Machine-learning estimates, not calculations

Compound; Functional; Work of separation [J/m²]
HfSe3(001) with a Na2S(110) overlayer; estimated r2SCAN+rVV10; 0.33